# ML estimates for possibly hypothetical materials (not calculations)

ML-r2SCAN+rVV10 run on C17H12N2 (P-1, no. 2) finished: effective hole mass = 6.3 m_0